# A fitted model's guesses for real and hypothetical materials

Pd (111) in contact with NiGe (210) by ML-r²SCAN+rVV10 (remark: this method failed a lab check) → ideal work of separation 3.21 J m-2
CsAgCu2Cl4 (I222) by ML-r²SCAN+rVV10 → effective mass of a hole (m*_h) 1.77 mₑ
AlGaAs (Al content 68.75%)–ZnMgSe (Zn content 31.25%) heterointerface (substrate: GaAs(001)) by ML-HSE06 + spin-orbit coupling (remark: this method failed a lab check) → VBM of the first layer relative to the second layer 1.22 eV
amorphous Si13As56Se31 by ML-r²SCAN+D3 (remark: a learned potential made the glass) → ΔE_f -0.05 eV per atom
Ru3Cu4Ge2 (P-62m) by ML-r²SCAN → heat of formation 0.01 eV per atom
Ba5Al4As16Se6 (Immm) by ML-r²SCAN+rVV10 → average lattice thermal conductivity κ_L at 300 K without isotope scattering (Boltzmann transport equation, r2SCAN) 1.08 W/m·K
monolayer WSe2 on a Ca2N electrode by ML-r²SCAN+rVV10 with HSE06 band edges (remark: this method failed a lab check) → Schottky barrier to the conduction band 0.58 eV
LaBiO2I2(001) slab (Pmma) by ML-r²SCAN → ionization potential (IP) 6.79 eV
amorphous SiO2/HfO2 with an oxide layer of 50% Ga and 50% Ra, at 3.6×10¹⁴ cations/cm² by ML-r²SCAN (remark: a learned potential made the glass; this method failed a lab check; the HfO2 is largely crystalline) → ΔV_T -0.662 V
Pm-3m TbHg(100) on P3221 SiO2(10-11), fit 2 by ML-r²SCAN+rVV10 (remark: this method failed a lab check) → ideal work of separation 3.33 J m-2
ScAl3/AlN (0001) by ML-r²SCAN with HSE06 band edges (remark: this method failed a lab check) → Schottky barrier to the conduction band 2.44 eV
ZnSnHgAs2I2 (P-4m2) by ML-r²SCAN+rVV10 → effective mass of a hole (m*_h) 0.42 mₑ
CaPu4(AsS4)6 (I-4m2), neutral S vacancy, S-rich by ML-r²SCAN → ΔE_f 0.31 eV
PtTe (0001)/AlWO4 (20-1) by ML-r²SCAN+rVV10 with HSE06 band edges (remark: this method failed a lab check) → Schottky barrier to the conduction band 0.27 eV
CuAlTe2 (001)/Rb2CaH4 (001) heterointerface by ML-r²SCAN+rVV10 with HSE06 band edges → VBM of the film relative to the substrate -0.40 eV
amorphous P43Te57 by ML-r²SCAN with HSE06's shift (remark: a learned potential made the glass; this method failed a lab check) → estimated Tauc optical gap 0.59 eV